Estimates, from a fitted model

For each compound: ML-estimated forbidden gap [eV]; ML-estimated atomic volume [Å^3]; ML-estimated formation enthalpy [eV/at.]; ML-estimated high-frequency relative permittivity
NiSbBrO2 = 2.42 17.8 -1.18 4.82
FeLi2Sr2Sb6S13 = 1.20 23 -0.83 8.2
BiHoV2O8 = 2.64 13.7 -2.55 4.88
Dy4Se4Te3 = 0.97 28 -1.77 9.3
ZnCa2TeO6 = 4.27 11.8 -2.37 3.63
Ba0.1Sr0.9Si2 = 0.72 24 -0.42 12.8
Ga2Sr2Ba2O7 = 4.50 16.2 -2.84 3.50
monoclinic Cs0.24Ba2NaCu2.76S5 (C2/m) = 0.76 22 -1.24 6.3
Cu2SiS2.76Te0.24 = 2.36 18.4 -0.53 7.2
Sr8Mn10B12O41 = 1.96 11.3 -2.69 3.53
BaC2As6 = 1.45 23 0.02 7.7
Ti3Nd2BaS10 = 0.90 21 -1.89 9.4
Zn0.92As2SiCd0.08 = 1.84 22 -0.24 10.3
CuAl0.3Ga0.7Te2 = 1.46 27 -0.39 9.0
Sr2Co0.6Ni0.4MoO6 = 1.73 12.2 -2.50 4.93
CoSSn = 0.23 16.6 -0.40 26.1
HgICl = 3.11 34 -0.53 4.59
In0.03Co2.97O4 (Fd-3m) = 1.53 9.4 -1.37 6.6
FeCr1.95Sn0.05S4 = 0.98 17.9 -0.72 11.5
NdAgSrSe3 = 2.13 26 -1.71 6.7
monoclinic Zn3V2Te9 (P2_1/c) = 0.64 29 -0.35 12.3
GeO3Sb = 3.46 15.8 -1.62 4.20
YLiTe4O10 = 3.96 15.4 -1.75 4.17
SnBSbSe4 = 1.37 26 -0.31 9.9
Mg2Ge0.23Si0.77 = 0.76 21 -0.26 13.6
orthorhombic GaBa3O4F (Pnma) = 4.93 17.2 -3.04 3.55
Cs3Bi1.8Sb0.2Br9 = 2.56 38 -1.35 4.20
CuNdO3 = 0.64 11.3 -2.25 11.4
Sc2BiAs3O12 = 3.85 12.8 -2.15 3.98
Tm0.9Dy0.1N = 1.79 14.0 -2.01 8.3
Ge0.6Mn0.4S = 1.56 19.7 -0.57 10.6
In2Ag2SiS6 = 2.41 22 -0.63 5.7